Rough figures, taken from calculations and perturbed at random

approximate hybrid DFT (HSE06) run on A-La₂O₃, Ge–Y defect pair (Ge_La–Y_La) (remark: Ge_La–Y_La(-1) has rearranged away from the named sites; the host may rearrange around Ge_La–Y_La(-1); the host may rearrange around Ge_La–Y_La(-3)) finished: trap level Et − Ev (-/3-) = 4.57 eV
approximate hybrid DFT (HSE06) run on alpha-Al₂O₃, Si–Ti defect pair (Si_Al–Ti_Al) finished: trap level Et − Ev (2-/3-) = 7.84 eV
approximate hybrid DFT (HSE06) run on ferroelectric orthorhombic HfO₂, N–Ta defect pair (N_O–Ta_Hf) finished: trap level Et − Ev (4+/3+) = 1.49 eV
approximate hybrid DFT (HSE06) run on MgO (Fm-3m), Ti on Mg's site next to interstitial H finished: trap level Et − Ev (0/-) = 4.94 eV
approximate hybrid DFT (HSE06) run on 4H-SiC (P63mc), B on C's site next to B on C's site finished: trap level Et − Ev (-/2-) = 1.52 eV
approximate hybrid DFT (HSE06) run on wurtzite GaN (P63mc), In on Ga's site next to interstitial N finished: trap level Et − Ev (+/0) = 1.29 eV
approximate hybrid DFT (HSE06) run on cubic In₂O₃, Mg–N defect pair (Mg_In–N_O) (remark: the host may rearrange around Mg_In–N_O(+4)) finished: trap level Et − Ev (4+/2+) = 0.97 eV
approximate hybrid DFT (HSE06) run on monoclinic ZrO2 (P21/c), Ga on Zr's site (remark: the host may rearrange around Ga_Zr(+1); the host may rearrange around Ga_Zr(+2)) finished: trap level Et − Ev (2+/+) = 0.3 eV
approximate hybrid DFT (HSE06) run on alpha-SnO (P4/nmm, no. 129), K–vacancy defect pair (K_Sn–V_O) (remark: at or just beyond a band edge in HSE06) finished: trap level Et − Ev (+/-) = 0.61 eV
approximate hybrid DFT (HSE06) run on α-quartz SiO₂ (P3₂21, no. 154), C–S defect pair (C_O–S_O) finished: trap level Et − Ev (+/0) = 3.1 eV
approximate hybrid DFT (HSE06) run on α-CaF₂, Na–F defect pair (Na_Ca–Fᵢ) finished: trap level Et − Ev (-/2-) = 2.74 eV
approximate hybrid DFT (HSE06) run on wurtzite AlN (P63mc), Y on Al's site next to a vacancy of Al (remark: Y_Al–v_Al can rearrange into a lower defect) finished: trap level Et − Ev (2-/3-) = 2.87 eV
approximate hybrid DFT (HSE06) run on HfSiO4 (I41/amd), Al on Si's site next to P on Si's site (remark: Al_Si–P_Si(-2) has rearranged away from the named sites; Al_Si–P_Si(-4) has rearranged away from the named sites; some electrons of Al_Si–P_Si(-4) may be the host's own) finished: trap level Et − Ev (2-/4-) = 6.1 eV
approximate hybrid DFT (HSE06) run on Si, As–N defect pair (As_Si–Nᵢ) finished: trap level Et − Ev (2+/0) = 1.1 eV
approximate hybrid DFT (HSE06) run on C (Fd-3m), P on C's site next to Sn on C's site (remark: P_C–Sn_C(-1) may not be converged) finished: trap level Et − Ev (+/-) = 4.07 eV
approximate hybrid DFT (HSE06) run on c-BN, Mg–vacancy defect pair (Mg_B–V_N) finished: trap level Et − Ev (+/0) = 1.14 eV